# Neural-network predictions for materials that may not exist (not first-principles results)

BiHfSbO₆ in P-31c was studied in ML-r²SCAN, where its ⟨ωph⟩ equals 337 cm^-1. Within ML-r²SCAN, HfSi (hafnium monosilicide) in Cmcm is found to have a ⟨ωph⟩ of 237 cm^-1. Within ML-r²SCAN, Li2UN2 in P-3m1 is found to have a ⟨ωph⟩ of 344 cm^-1. NaTbS₂ in Fd-3m was studied in ML-r2SCAN+rVV10, where its ⟨ωph⟩ equals 179 cm^-1. Within ML-r²SCAN, Ca₇Rh(BO₃)₆ in R-3 is found to have a ⟨ωph⟩ of 486 cm^-1. CdFeNpO₆ in P4₂nm was studied in ML-r2SCAN+U, where its ⟨ωph⟩ equals 318 cm^-1. Within ML-r2SCAN+rVV10, CaAl₄Zn₃C₂S₆ in P-1 is found to have a ⟨ωph⟩ of 302 cm^-1. Sb₂S₃ (diantimony trisulfide) in C2/m was studied in ML-r2SCAN+rVV10, where its ⟨ωph⟩ equals 171 cm^-1.